Neural-network predictions

Crystal	Space group	Case	Method	Remark	Result
Al16Ru12PtRh3	Pmma, No. 51	-	ML-DFT-r2SCAN	-	rigidity modulus 124 GPa
Cd2GeSiAs4	I-4, No. 82	substitutional boron impurity at the silicon site	ML-DFT-HSE06	further charges may be stable	E(0/-1) - E_VBM 0.02 eV
Ca4Ag3Ga	Pmm2, No. 25	neutral calcium vacancy, Ca-rich	ML-DFT-r2SCAN	-	E_f 1.83 eV
CsMnTe2	I4/mcm, No. 140	-	ML-r2SCAN+rVV10	-	predicted bandgap 0.00 eV
BaLa2Te4	Cmcm	(010) surface, from the bulk band edges	ML-DFT-HSE06	-	ionization potential 5.02 eV
amorphous SiO2–HfO2 dielectric stack incorporating a layer of C–P–O with cation fractions of 50% C and 50% P	-	-	ML-DFT-r2SCAN	a learned potential made the glass; this method failed a lab check; the HfO2 is largely crystalline	threshold voltage shift ΔVth -0.577 V
CaMg3(CO3)4	R32	-	ML-r2SCAN+rVV10	-	hole effective mass mh* 7.6 m₀
Mn-cordierite (Mn2Al4Si5O18)	-	-	ML-r2SCAN+U	-	conduction-band effective mass 0.53 m₀
KCa3As4P2C3	C2/m, No. 12	-	ML-r2SCAN+rVV10	-	predicted bandgap 0.00 eV
Ag2Ga8Al	C2/m	-	ML-DFT-r2SCAN	-	plasma frequency 6.52 eV
Ti6Sb2N	C2/m, No. 12	(40-1) surface	ML-DFT-r2SCAN	-	specific surface energy 1.61 J/m2
GaAs1−xSbx (x = 0.375)/AlSb, pseudomorphic on InAs(001)	-	-	ML-HSE06 + spin-orbit coupling	this method failed a lab check	VBO (GaAs0.625Sb0.375 relative to AlSb) 0.29 eV
monolayer h-BN on Bi(01-12)	-	-	ML-r2SCAN+rVV10 with HSE06 band edges	this method failed a lab check	electron barrier height 2.90 eV
Hf12IrPt3	P4/mmm, No. 123	-	ML-DFT-r2SCAN	-	formation energy from the elements -0.55 eV per atom
LiSr3PtO6	R-3c, No. 167	-	ML-DFT-r2SCAN	-	bulk elastic modulus 102 GPa
HgBe7Se8	F-43m	Se migration by the interstitial mechanism, path: the easiest	ML-r2SCAN on a learned potential's paths	-	migration barrier 0.29 eV
Tl3SiTe3	P-1, No. 2	interchange of one Tl atom and one Si atom, charge: 0	ML-DFT-r2SCAN	-	defect formation energy E_form of a closely spaced antisite pair 1.74 eV
ZrNbMo	I4mm, No. 107	-	ML-DFT-r2SCAN	-	plasma frequency 5.46 eV
MgZn2O3	Cc, No. 9	-	ML-r2SCAN+rVV10	-	conduction-band effective mass 0.29 m₀
Al4C2SeS	Pc, No. 7	-	ML-DFT-r2SCAN	-	εs 9.8
amorphous Se25Ti17Al4Te54	-	-	ML-r2SCAN+rVV10	a learned potential made the glass	per-atom formation energy -0.37 eV per atom
Ba0.5Ca0.5Zr0.5Hf0.5O3/KNbO3, pseudomorphic on KTaO3(001)	-	-	an ML model of a dielectric-dependent hybrid + spin-orbit coupling	this method failed a lab check	CBO (KNbO3 relative to Ba0.5Ca0.5Zr0.5Hf0.5O3) -2.53 eV
BaxPb1−xSnO3 (x = 0.5)/PbZrxHf1−xO3 (x = 0.5), pseudomorphic on CaSnO3(001)	-	-	an ML model of a dielectric-dependent hybrid + spin-orbit coupling	this method failed a lab check	VBO (Ba0.5Pb0.5SnO3 relative to PbZr0.5Hf0.5O3) -0.76 eV
PtSn2 on a ZnO (10-10) substrate	-	-	ML-DFT-r2SCAN	-	energy per unit interface area 1.01 J/m2
Ca5Co4In	P4/mmm, No. 123	-	ML-DFT-r2SCAN	-	plasma frequency 3.16 eV
ZrNbAl2Pd10	P-1	-	ML-DFT-r2SCAN	-	formation energy from the elements -0.66 eV per atom
orthorhombic MgSiN2 (010)/tetragonal PrOBr (001) heterojunction	-	-	ML-r2SCAN+rVV10 with HSE06 band edges	4f levels left out	VBO (MgSiN2 relative to PrOBr) 1.37 eV
Os (0001) coating on BaO (110)	-	-	ML-r2SCAN+rVV10 with HSE06 band edges	-	electron barrier height 0.90 eV
FeCu16IrPt22	R-3m, No. 166	-	ML-DFT-r2SCAN	-	rigidity modulus 79 GPa
RbSc5Si2O12	C2/m, No. 12	-	ML-DFT-HSE06	without LO-TO splitting	highest optical phonon frequency at Γ 1057 1/cm
TlOsO3	P-31c, No. 163	(10-12) surface, from the bulk band edges	ML-r2SCAN+U	-	ionization potential 5.39 eV
Mn6In2O9	P-31m	(10-12) surface, from the bulk band edges	ML-DFT-HSE06	-	ionization potential 5.08 eV